Machine-learning estimates, not calculations

ML-estimated r²SCAN+rVV10 gives PrOCl(001) [P4/nmm] covered by GaAs(110) [F-43m] a W_sep of 0.24 J/m².
ML-estimated r²SCAN+rVV10 predicts that a film of Bi(0001) on Li3PO4(010) (remark: this method failed a lab check: a work of adhesion's change between two substrates) has a W_sep of 0.26 J/m².
ML-estimated r²SCAN+rVV10 predicts that P63/mmc Ti2InN(0001) on I4/mcm Pt3Ge(211) has a W_sep of 5.23 J/m².
ML-estimated r²SCAN+rVV10 gives Pnna BiTaO4(010) on C2/c SnNb2O6(001) a W_sep of 0.61 J/m².
ML-estimated r²SCAN+rVV10 gives FeSe2(010) [Pnnm] covered by NbB2(11-20) [P6/mmm] (remark: this method failed a lab check: work of separation) a W_sep of 1.23 J/m².
ML-estimated r²SCAN+rVV10 gives Tm2O2S(01-11) [P-3m1] covered by Ag2F(10-10) [P-3m1] (remark: this method failed a lab check: work of separation) a W_sep of 1.04 J/m².
ML-estimated r²SCAN+rVV10 predicts that SrSn(010) [Cmcm] covered by ZrB2(10-11) [P6/mmm] has a W_sep of 1.65 J/m².
ML-estimated r²SCAN+rVV10 gives Sc2O2S(0001) [P63/mmc] covered by Na2S(111) [Fm-3m] a W_sep of 0.32 J/m².
ML-estimated r²SCAN+rVV10 gives Y2BiO2(101) [I4/mmm] covered by TiAl(101) [P4/mmm] a W_sep of 1.61 J/m².
ML-estimated r²SCAN+rVV10 predicts that Tl(0001) on Sn-ended Ti2SnC(0001) (211 MAX structure) (remark: this method has passed no lab check, and failed one on pairs that react) has a W_sep of 1.18 J/m².
ML-estimated r²SCAN+rVV10 gives La(100) [Fm-3m] covered by HfMo2(100) [Fd-3m] a W_sep of 3.58 J/m².
ML-estimated r²SCAN+rVV10 gives YSi2(10-10) [P6/mmm] covered by WSi2(001) [I4/mmm] a W_sep of 2.3 J/m².